| Formula | Space group | System | Method | Remark | Result |
|---|---|---|---|---|---|
| ML ZrSe₃/Au(111) interface | - | - | ML-r2SCAN+rVV10 with HSE06 band edges | this method failed a lab check | n-type Schottky barrier height 0.34 eV |
| amorphous (Ta₂O₅)₀.₆₂(Sc₂O₃)₀.₃₈ | - | - | ML-r²SCAN | a learned potential made the glass | ε(0) 19.5 |
| manganese(II) diarsenate (Mn₂As₂O₇) | #14 | - | ML-HSE | - | estimated electronic band gap 3.26 eV |
| FeIr₃ | #139 | (110) facet | ML-RPBE | - | OH adsorption energy (RPBE) 0.06 eV |
| PbZrₓTi₁₋ₓO₃ (x = 0.5)/PbTiO₃ heterostructure, strained to LSAT (001) | - | - | an ML model of a dielectric-dependent hybrid + SOC | this method failed a lab check | valence band offset (first layer relative to the second layer) -0.11 eV |
| cerium gallate (CeGaO₃) | #62 | Ga_Ce–Ce_Ga double antisite, charge: 0 | ML-r2SCAN+U | - | formation energy of a pair of neighbouring anti-site defects 3.56 eV |
| Ba2AgFe2N3 | C2/c | - | ML-r²SCAN | - | shear modulus 29.0 GPa |
| Y₇O₅F₁₁ | #113 | - | ML-DD-r2SCANH with spin-orbit coupling | - | estimated electronic band gap 8.73 eV |